Estimated by a model fitted to DFT

compound, method, remark, separation work [J/m²]
hexagonal Zr5Si3(10-10)/tetragonal ZnSiAs2(110), estimated r2SCAN+rVV10, this method failed a lab check: work of separation, 2.71
P63/mmc Mo2GaC(0001) on P42/mnm RuO2(101), estimated r2SCAN+rVV10, -, 4.48